Values estimated by a neural network for possibly hypothetical materials (not first-principles results):

At the ML-DFT-HSE06 level, orthorhombic LiCuMoO4 [I222] shows an estimated band-gap energy of 2.9 eV.
At the ML-DFT-HSE06 level, monoclinic vanadyl arsenate [C2] shows an estimated band-gap energy of 3.6 eV.
According to ML-DFT-HSE06, Pt2IrO6 [Pnnm] has an estimated band-gap energy of 0.7 eV.
According to ML-DFT-HSE06, Rb3KBr4 [Cmmm] has an estimated band-gap energy of 5.6 eV.
At the ML-DFT-HSE06 level, hexagonal CsRbMn2Cl6 [P63/mmc] shows an estimated band-gap energy of 5.3 eV.
According to ML-DFT-HSE06, monoclinic CsKCdBiH [P21/m] has an estimated band-gap energy of 1.1 eV.
According to ML-DFT-HSE06, monoclinic C26H31NHf4 [Pc] has an estimated band-gap energy of 3.6 eV.
At the ML-DFT-HSE06 level, trigonal La2TbS6 [P3] (remark: 4f levels left out) shows an estimated band-gap energy of 1.0 eV.
At the ML-DFT-HSE06 level, GeTa2Sb4 [Amm2] shows an estimated band-gap energy of 0.0 eV.
At the ML-DFT-HSE06 level, rhombohedral Rb3S2F [R-3c] shows an estimated band-gap energy of 3.1 eV.
According to ML-DFT-HSE06, trigonal SrCaCr2O8 [P-3m1] has an estimated band-gap energy of 4.1 eV.
According to ML-DFT-HSE06, triclinic C14H12Br2O2 [P-1] has an estimated band-gap energy of 3.7 eV.
According to ML-DD-RSH-CAM with spin-orbit coupling, monoclinic BeHgTe2 [Pm] has an estimated band-gap energy of 1.3 eV.
According to ML-DFT-HSE06, orthorhombic MgAg9I4Br7 [Amm2] has an estimated band-gap energy of 2.3 eV.
According to ML-DFT-HSE06, tetragonal ScSnSbO6 [P42nm] has an estimated band-gap energy of 3.9 eV.
According to an ML model of an optimally tuned hybrid with spin-orbit coupling, monoclinic Sn(OH)I [C2/m] has an estimated band-gap energy of 2.8 eV.
At the ML-DFT-HSE06 level, Cs4Cu6O5 [P63/m] shows an estimated band-gap energy of 2.8 eV.
According to ML-GW (G0W0 from r²SCAN), monoclinic Co2Si2O7 [C2/m] has an estimated band-gap energy of 2.5 eV.
At the ML-GW (G0W0 from HSE06) level, monoclinic Cs2HgSe3 [Cc] shows an estimated band-gap energy of 3.0 eV.
At the ML-DFT-HSE06 level, orthorhombic KAl3GeAs2 [Ama2] shows an estimated band-gap energy of 0.7 eV.
At the ML-DFT-HSE06 level, C12H13O9Fr [P-1] shows an estimated band-gap energy of 4.5 eV.
According to ML-DFT-HSE06, rhombohedral K4Zr6Ag2TeI20 [R3m] has an estimated band-gap energy of 1.2 eV.
At the ML-DFT-HSE06 level, tetragonal Al2SiSe [I-42d] shows an estimated band-gap energy of 1.8 eV.
According to ML-DFT-HSE06, monoclinic Y2CoAlO6 [P21/c] has an estimated band-gap energy of 4.3 eV.
According to ML-DFT-HSE06, monoclinic Na2NiF4 [C2] has an estimated band-gap energy of 6.2 eV.
At the ML-DFT-HSE06 level, orthorhombic GdLiO3 [Pbcm] shows an estimated band-gap energy of 5.1 eV.
At the ML-G0W0 with spin-orbit coupling level, hexagonal Li2Al2Cu4Bi4Se2S11 [P63/mmc] shows an estimated band-gap energy of 0.8 eV.
At the ML-DFT-HSE06 level, monoclinic RhW2Se4 [C2/m] shows an estimated band-gap energy of 0.0 eV.
According to ML-DFT-HSE06, tetragonal Ti7RuF32 [I4/m] has an estimated band-gap energy of 2.9 eV.
At the ML-DFT-HSE06 level, monoclinic Cu2B2Se3S [C2] shows an estimated band-gap energy of 2.4 eV.
According to ML-DFT-HSE06, monoclinic CsTl2BiCl6 [C2/m] has an estimated band-gap energy of 4.3 eV.
At the ML-DFT-HSE06 level, monoclinic Sc4Se3SCl4 [P21/m] shows an estimated band-gap energy of 2.4 eV.